Approximate values: calculated results with some random noise added.

For Zn migration by the vacancy mechanism in AlN (P63mc, wurtzite, on Al's site, paired with a vacancy of Al, charge -4) (remark: The guest and the vacancy have formal charges of one sign, so they may repel, and be kept together only by the definition), the maximum E<sub>saddle</sub> among steps that move the dopant expected from approximate r2SCAN meta-GGA is 1.39 eV.
For a system consisting of migration of the F<sub>O</sub>–Va<sub>O</sub> pair in β-gallium(III) oxide (charge state +3) (remark: The guest and the vacancy have formal charges of one sign, so they may repel, and be kept together only by the definition), the approximate r2SCAN meta-GGA maximum E<sub>saddle</sub> among steps that move the dopant is 1.4 eV.
Our approximate HSE06 hybrid DFT estimate of the maximum E<sub>saddle</sub> among steps that move the dopant for migration of the Mg<sub>Ga</sub>–Va<sub>Ga</sub> pair in zinc-blende gallium antimonide (charge state -4) (remark: The guest and the vacancy have formal charges of one sign, so they may repel, and be kept together only by the definition; In r2SCAN a form with the empty site further from the guest, or the host further rearranged, lies up to 0.1 eV below the lowest compact form; The r2SCAN search in 128 sites also met a path whose top is at only about 1.6 eV) is 0.89 eV.
The maximum E<sub>saddle</sub> among steps that move the dopant that approximate r2SCAN meta-GGA assigns to migration of the Ag<sub>Rh</sub>–Va<sub>Rh</sub> pair in fcc rhodium metal is about 0.9 eV.
The predicted maximum E<sub>saddle</sub> among steps that move the dopant for migration of the Cl<sub>S</sub>–Va<sub>S</sub> pair in zinc-blende ZnS (charge state +3) (remark: The guest and the vacancy have formal charges of one sign, so they may repel, and be kept together only by the definition), using approximate HSE06 hybrid DFT, is about 0.58 eV.
We consider Sn migration by the vacancy mechanism in BAs (F-43m, zinc-blende, on B's site, paired with a vacancy of B, charge -2) (remark: The r2SCAN search in 216 sites also met a path whose top is at only about 3.6 eV), for which the approximate HSE06 hybrid DFT maximum E<sub>saddle</sub> among steps that move the dopant is 1.91 eV.
According to approximate r2SCAN meta-GGA, the maximum E<sub>saddle</sub> among steps that move the dopant for migration of the Zn<sub>Mg</sub>–Va<sub>Mg</sub> pair in rock-salt magnesium oxide (charge state -2) (remark: 1 of the search's elastic bands or relaxations gave no result, which could hide a lower path) equals about 1.8 eV.
The approximate r2SCAN meta-GGA number for the maximum E<sub>saddle</sub> among steps that move the dopant of migration of the Ga<sub>Y</sub>–Va<sub>Y</sub> pair in rhombohedral yttrium oxyfluoride (charge state -3) is 2.23 eV.
Checked the approximate HSE06 hybrid DFT maximum E<sub>saddle</sub> among steps that move the dopant for migration of the F<sub>O</sub>–Va<sub>O</sub> pair in polar orthorhombic hafnia (charge state +1) (remark: At the highest saddle the closed shell isn't the lowest electronic state; If the spin changes on the way, to 2 unpaired electrons, the barrier in r2SCAN could be as low as 2.42 eV; If the spin changes on the way, to 2 unpaired electrons, the barrier in HSE06 could be as low as 2.57 eV; In r2SCAN, in the smaller cell, this record's own spin lies at only 1.73 eV at the highest saddle of the path with 2 unpaired electrons) and got about 3.1 eV.
For migration of the Be<sub>Ca</sub>–Va<sub>Ca</sub> pair in fluorite-type calcium fluoride (charge state -2), we find the approximate r2SCAN meta-GGA maximum E<sub>saddle</sub> among steps that move the dopant to be 1.2 eV.
Our approximate HSE06 hybrid DFT estimate of the maximum E<sub>saddle</sub> among steps that move the dopant for migration of the P<sub>Si</sub>–Va<sub>Si</sub> pair in 4H-silicon carbide (charge state -2, unpaired electrons: 1) is 3.58 eV.
Result for migration of the Na<sub>Zn</sub>–Va<sub>Zn</sub> pair in wurtzite zinc oxide (charge state -3) (remark: The guest and the vacancy have formal charges of one sign, so they may repel, and be kept together only by the definition), approximate HSE06 hybrid DFT level, maximum E<sub>saddle</sub> among steps that move the dopant: 0.42 eV.
In the case of migration of the F<sub>O</sub>–Va<sub>O</sub> pair in θ-aluminum oxide (charge state +3) (remark: The guest and the vacancy have formal charges of one sign, so they may repel, and be kept together only by the definition), the maximum E<sub>saddle</sub> among steps that move the dopant from approximate r2SCAN meta-GGA is about 1.72 eV.
If approximate r2SCAN meta-GGA is used for C migration by the vacancy mechanism in Si (Fd-3m, diamond-cubic, on Si's site, paired with a vacancy of Si, charge -1, unpaired electrons: 1), the resulting maximum E<sub>saddle</sub> among steps that move the dopant is about 2.82 eV.
For a system consisting of migration of the B<sub>Si</sub>–Va<sub>Si</sub> pair in 4H-silicon carbide (charge state 0, unpaired electrons: 1), the approximate HSE06 hybrid DFT maximum E<sub>saddle</sub> among steps that move the dopant is about 6.4 eV.
At the approximate r2SCAN meta-GGA level, the maximum E<sub>saddle</sub> among steps that move the dopant for migration of the W<sub>Pt</sub>–Va<sub>Pt</sub> pair in fcc platinum is about 2.81 eV.
[approximate HSE06 hybrid DFT] The maximum E<sub>saddle</sub> among steps that move the dopant for migration of the B<sub>Sc</sub>–Va<sub>Sc</sub> pair in bixbyite scandia (charge state -3) is 2.40 eV.
